Machine-learned estimates follow: all values approximate what the named method would give, and none is a calculation or measurement. Some random noise has been added.

Note that the surrogate r2SCAN dopant segregation energy for one O atom in an interstitial position sitting between the Ti film and the Si(001) surface (remark: an idealized interface) is about -0.62 eV.
Based on surrogate r2SCAN, the relaxed work of separation for the interface between Ti(0001) and SnO2(110) (rutile structure) containing Ti at 2.3 atoms per nm² (remark: not checked against measurements) is estimated at 6.39 J/m2.
Note on Sb(0001) deposited over Cr at an areal density of 5.4 nm^-2 on Co2Si-type Ni2Si(100) (remark: this method has passed no lab check, and failed one on pairs that react): relaxed separation energy per unit area with surrogate r2SCAN+rVV10 is about 2.0 J/m2.
Surrogate r2SCAN+rVV10 puts the work of separation (relaxed, with the impurity staying on whichever surface gives the lower energy) for the Nb(110)-on-tetragonal zirconia-type ZrO2(101) interface carrying F impurities at 4.4e14 cm⁻² (remark: this method failed a lab check: a work of adhesion's change between two substrates) at 1.2 J/m².
In the case of the Nb(110)-on-Pb-ended PbTiO3(100) (tetragonal perovskite structure) interface carrying 4.6 atoms/nm² of B (remark: this method failed a lab check: a work of adhesion's change between two substrates), the relaxed separation work from surrogate r2SCAN+rVV10 is about 2.0 J/m².
In the case of an extra B atom between lattice sites at the interface between WNi4 (relaxed from COD 1523560) and Si(110) (remark: an idealized interface), the segregation energy (final minus initial energy as the dopant leaves the semiconductor interior for the best interface site) from surrogate r2SCAN is -3.3 eV.
Using surrogate HSE06, we find that the neutral binding energy (referenced to the two isolated neutral defects, positive if pairing is favoured) for one Mn atom in place of a host Si atom next to the Re-on-Si substitution in SiGe (F-43m) is 0.5 eV.
System: Sb substituting for Ge next to a substitutional F atom in Ge; functional: surrogate HSE06; neutral-pair binding energy: 1.4 eV.
Within surrogate HSE06, the pair binding energy (neutral charge states, negative if unbound) for GaSb with an interstitial Fe atom sitting right next to interstitial vanadium comes to 2.3 eV.
Note on an interstitial Ag atom in the first coordination shell of Se on the S sublattice in ZnS (F-43m): pair binding strength (energy by which the neutral pair lies below its separate neutral constituents) with surrogate HSE06 is about 0.8 eV.
